RhSbO4(121) surface (space group Imma), from the bulk band edges; ML-HSE; ionization potential 7.41 eV
CsDy(CO3)2(010) surface (space group C2/c), from the bulk band edges; ML-r²SCAN (remark: 4f levels left out); ionization potential 6.76 eV